Within ML-r2SCAN, a neutral calcium vacancy in CaPdFe (space group Pnma) (Ca-rich) is found to have an E_f of 2.31 eV.
Within ML-r2SCAN, a neutral scandium vacancy in ScNbNi6 (space group Pmm2) (Sc-rich) is found to have an E_f of 3.56 eV.
Within ML-r2SCAN, a neutral sulfur vacancy in CaIn2S4 (calcium indium sulfide) (space group Cccm) (S-rich) is found to have an E_f of 2.13 eV.
A neutral O vacancy in AuMo2CO2 (space group P-6m2) (O-rich) was studied in ML-r2SCAN, where its E_f equals 3.80 eV.
A neutral magnesium vacancy in MgCu2NiSn2O7 (space group P2_12_12_1) (Mg-rich) was studied in ML-r²SCAN+U, where its E_f equals 5.76 eV.
Within ML-r2SCAN, a neutral copper vacancy in CuHgZn2AlS5 (space group P1) (Cu-rich) is found to have an E_f of 0.90 eV.
A neutral In vacancy in CoInO(GeO4) (space group Pnma) (In-rich) was studied in ML-r2SCAN, where its E_f equals 8.24 eV.
A neutral zinc vacancy in ZnIn2SnP4 (space group I-42m) (Zn-rich) was studied in ML-r2SCAN, where its E_f equals 3.45 eV.
Within ML-HSE06, a neutral oxygen vacancy in SrGeTeO6 (space group P312) (O-rich) is found to have an E_f of 3.07 eV.
A neutral oxygen vacancy in MgAl3Ru4(BO3)8 (space group R-3) (O-rich) was studied in ML-r2SCAN, where its E_f equals 5.06 eV.
Within ML-r2SCAN, a neutral iron vacancy in V2FeSi2 (space group P4/mbm) (Fe-rich) is found to have an E_f of 1.37 eV.
Within ML-r2SCAN, a neutral Ti vacancy in CaTiO3 (space group Cmcm) (Ti-rich) is found to have an E_f of 14.38 eV.
A neutral tin vacancy in Y4SnTe3 (space group Cmmm) (Sn-rich) was studied in ML-r2SCAN, where its E_f equals 3.15 eV.
A neutral Ba vacancy in Ba3Ga3N5 (space group P-1) (Ba-rich) was studied in ML-r2SCAN, where its E_f equals 4.25 eV.
Within ML-r2SCAN, a neutral oxygen vacancy in Cu2Ru2O5 (space group P1) (O-rich) is found to have an E_f of 3.07 eV.
A neutral Rh vacancy in Y3ScRh (space group C2/m) (Rh-rich) was studied in ML-r2SCAN, where its E_f equals 2.71 eV.
A neutral N vacancy in Nd3B2N4 (space group Immm) (N-rich) was studied in ML-r2SCAN, where its E_f equals 3.26 eV.
Within ML-r2SCAN, a neutral selenium vacancy in LiY2CuSe4 (space group Pmc2_1) (Se-rich) is found to have an E_f of 3.93 eV.
Within ML-r2SCAN, a neutral lanthanum vacancy in La6Cu2Ag (space group Immm) (La-rich) is found to have an E_f of 1.40 eV.
A neutral tin vacancy in Sc2SnC (space group R-3m) (Sn-rich) was studied in ML-r2SCAN, where its E_f equals 1.83 eV.
Within ML-r2SCAN, a neutral gallium vacancy in Ag3GaSiO5 (space group P4/n) (Ga-rich) is found to have an E_f of 8.00 eV.
A neutral sulfur vacancy in Lu6SeS4 (space group P-3m1) (S-rich) was studied in ML-r²SCAN+rVV10, where its E_f equals 4.69 eV.
Within ML-r2SCAN, a neutral carbon vacancy in TaMo5C6 (space group C2/m) (C-rich) is found to have an E_f of -0.13 eV.
A neutral zinc vacancy in Al4VZn2B2 (space group P6/mmm) (Zn-rich) was studied in ML-r2SCAN, where its E_f equals 0.69 eV.